Surrogate-model predictions

| Formula | Symmetry | System | Theory | Remark | Result |
|---|---|---|---|---|---|
| 4H-SiC | - | pair made of S replacing C and F replacing C | ML-estimated HSE | - | pairing energy for Fermi energy at the valence band edge (energy cost of separating the pair) -2.06 eV |
| monoclinic HfO2 | No. 14 | vanadium diffusing interstitially, q = +3 | surrogate r²SCAN | - | migration barrier 2.57 eV |
| alpha-Al2O3 | No. 167 | pair made of Ti replacing Al and Li replacing Al | ML-estimated HSE | shallow levels aren't counted | charge-state transition level (2−/3−) referenced to the VBM 7.37 eV |
| baddeleyite (ZrO2) | - | pair made of Ti replacing Zr and Nb replacing Zr | estimated HSE | shallow levels aren't counted | charge-state transition level (−/2−) referenced to the VBM 4.66 eV |